# Approximate values from a learned model for known or invented materials

ML-r²SCAN+rVV10 run on tetragonal GeSeS₃ (I4̄2m) finished: Poisson's coefficient ν = 0.266
ML-r²SCAN run on MgIn5Co4Ge2Pd8 (P-31m) finished: Poisson's coefficient ν = 0.358
ML-r²SCAN run on cubic GaSn (Pm3̄m) finished: Poisson's coefficient ν = 0.424
ML-r²SCAN run on rhombohedral MgZnNi₂Ge₄Pd₂ (R3̄m) finished: Poisson's coefficient ν = 0.374
ML-r²SCAN run on tetragonal Zn₁₂VNb₂ (P4/mbm) finished: Poisson's coefficient ν = 0.274
ML-r²SCAN run on tetragonal Rh₄NiCa₂As₃ (P4̄m2) finished: Poisson's coefficient ν = 0.356
ML-r²SCAN run on orthorhombic In₅Fe (Cmmm) finished: Poisson's coefficient ν = 0.367
ML-r²SCAN+rVV10 run on Ba8AuN2 (C2/m) finished: Poisson's coefficient ν = 0.304
ML-r²SCAN run on orthorhombic Rh₇PtAg₈Ba₄₈ (Pmma) finished: Poisson's coefficient ν = 0.271
ML-r²SCAN run on trigonal Cr₂Si₃ (P3̄m1) finished: Poisson's coefficient ν = 0.223
ML-r²SCAN run on cubic As₄Fe₂N (Fd3̄m) finished: Poisson's coefficient ν = 0.249
ML-r²SCAN+U run on trigonal WMn₂Ba₃O₉ (P3̄m1) finished: Poisson's coefficient ν = 0.269
ML-r²SCAN run on Hf6Sc6Si2GeAu3 (P-6m2) finished: Poisson's coefficient ν = 0.317
ML-r²SCAN run on rhombohedral CuSr₂O₂Cl (R3̄m) finished: Poisson's coefficient ν = 0.340
ML-r²SCAN+U run on orthorhombic MnBa₃O₄ (Pmn2₁) finished: Poisson's coefficient ν = 0.357
ML-r²SCAN run on YSnNiSi2 (I-4m2) finished: Poisson's coefficient ν = 0.315